Estimated by a model fitted to DFT

Calculations on Sn on interstitial sites, q = +4 in ZrO2 (tetragonal) with estimated HSE06 yield a migration barrier of 2.26 eV. Calculations on S(i) with charge 0 in GaP [F-43m] (zinc-blende) with ML-estimated HSE06 yield a migration energy of 1.16 eV. Calculations on mobile interstitial S in the +2 charge state in CaF2 (fluorite-type) with ML-r2SCAN yield a migration energy of 1.24 eV. Calculations on the Br_N–V_N complex carrying total charge +3 in BN [F-43m] (zinc-blende) with ML-predicted HSE06 yield a migration energy of 7.01 eV. With ML-predicted HSE06, we obtain for Li on In moving with a neighbouring V_In in charge state -5 in In2O3 (bixbyite) a rate-limiting migration barrier of 1.6 eV. Calculations on Mn_Ga bound to a nearest-neighbour Ga vacancy, q = -4 in β-Ga2O3 with surrogate r2SCAN yield a migration barrier of 1.93 eV. Calculations on Nb_Ta–V_Ta pair in TaC [Fm-3m] (rock-salt) with surrogate r2SCAN yield a migration barrier of 5.07 eV. With surrogate r2SCAN, we obtain for substitutional C on the O sublattice diffusing with a O vacancy in charge state +2 in θ-Al2O3 a migration energy of 2.83 eV. With ML-estimated r2SCAN, we obtain for N migration by the interstitial mechanism in InP [F-43m] (zinc-blende, charge -1) a migration barrier of 1.55 eV. With estimated r2SCAN, we obtain for W in interstitial configuration with charge +6 in HfO2 (monoclinic) a migration enthalpy of 2.54 eV. Calculations on interstitial W carrying total charge +2 in AlAs (zinc-blende) with surrogate r2SCAN yield an energy barrier for diffusion (excluding formation) of 1.42 eV. Calculations on Sb(i) in the +5 charge state in Cu2O [Pn-3m] (cuprite) with ML-HSE06 yield an activation energy for migration of 1.37 eV. With ML-estimated r2SCAN, we obtain for interstitial Au in the -1 charge state in YF3 [Pnma] (orthorhombic) a migration barrier of 1.02 eV. With estimated HSE06 hybrid DFT, we obtain for interstitial vanadium diffusion in α-quartz GeO2 (5+ charge state) a migration barrier of 0.99 eV. With ML-estimated r2SCAN, we obtain for Ag(i) in charge state 0 in wurtzite AlN a migration barrier of 0.62 eV. With ML-predicted HSE06, we obtain for Bi on the Si site paired with a Si vacancy with charge -2 in SiC [F-43m] (3C) a rate-limiting migration barrier of 3.81 eV. Calculations on the -2 state of Cd substituting C and migrating via a C vacancy in C [Fd-3m] (diamond-cubic) with ML-estimated r2SCAN yield a migration barrier of 9.1 eV. Calculations on vacancy-mediated Sc_Zn (V_Zn partner) carrying total charge -1 in ZnS (zinc-blende) with ML-r2SCAN yield a migration barrier of 1.43 eV. Calculations on vacancy-assisted Hf on B sites (with V_B) carrying total charge +1 in zinc-blende BAs with ML-HSE06 yield a rate-limiting migration barrier of 4.32 eV. Calculations on Ag_int [+2] in MgO (rock-salt) with ML-r2SCAN yield a migration enthalpy of 1.18 eV. Calculations on As atom at an interstitial site with charge +5 in InGaZnO4 (ordered crystalline) with ML-estimated r2SCAN yield a migration energy of 1.98 eV. With surrogate r2SCAN, we obtain for the Re_Ga-V_Ga pair in charge state -1 in GaN (wurtzite) a migration energy of 2.83 eV. Calculations on Co in interstitial configuration in the +1 charge state in zinc-blende ZnTe with surrogate HSE06 yield a rate-limiting migration barrier of 0.5 eV. With estimated r2SCAN, we obtain for interstitially diffusing W [+1] in orthorhombic Si2N2O a migration barrier of 0.79 eV.